Machine-learning estimates, not calculations

## Mg (10$\bar{1}$0)/ZnGeN$_{2}$ (100) interface
ML-predicted r2SCAN+rVV10 results
remark: this method failed a lab check: work of separation
interface separation energy: 2.33 J/m²

## SrN$_{2}$O$_{6}$ (100)/TmOI (001) interface
ML-predicted r2SCAN+rVV10 results
interface separation energy: 0.16 J/m²

## YZn (110)/CaPtF$_{6}$ (01$\bar{1}$2) interface
ML-predicted r2SCAN+rVV10 results
remark: this method failed a lab check: work of separation
interface separation energy: 4.64 J/m²

## Y$_{5}$Si$_{3}$ (0001)/PtGe$_{2}$ (110) interface
ML-predicted r2SCAN+rVV10 results
interface separation energy: 2.75 J/m²